Estimates, from a fitted model

For each compound: ML-estimated bandgap [electronvolts]; ML-estimated total thermal conductivity [W/(m K)]; ML-estimated volume per atom [Å³ per atom]; ML-estimated Debye temperature Θ_D [kelvins]; ML-estimated bulk modulus K [GPa]
Ni0.99Co0.01CO3 is 4.15, 7.0, 9.03, 620, 134
Ge0.969Ga0.0104Au0.0156Mo0.005O2 (P42/mnm) is 4.34, 34, 9.44, 730, 244
LiBrO2 is 3.26, 2.1, 14.90, 240, 24.2
RuBi2Ag2O6 is 1.10, 1.0, 14.25, 230, 81
PrNa3O3 is 4.21, 2.6, 15.04, 420, 68
BiCdIO2 is 2.57, 1.0, 21.0, 180, 45.3
Rb1.9K0.1NiO2 is 2.55, 1.7, 23.1, 210, 28.1
In0.18Ga0.82N is 2.68, 28, 12.10, 560, 179
Cs6SeI4 is 3.92, 0.55, 48.4, 120, 12.3
Ti3Y2Na2O10 is 3.43, 2.1, 11.78, 580, 143
La4FeP2Se10 is 1.08, 1.0, 25.0, 220, 55
KPr0.7Tb0.3SiS4 is 3.35, 1.0, 25.1, 240, 29.2
Bi2Ag2Sm2S3Cl8 is 2.07, 0.38, 24.4, 190, 39.6
Rb3Sb0.13Bi1.87Cl9 is 2.92, 0.37, 31.9, 160, 15.5
BaLi2SnTe4 is 1.14, 1.1, 32.4, 160, 23.7
Y0.9Cu0.1F3 is 5.11, 2.7, 12.96, 420, 85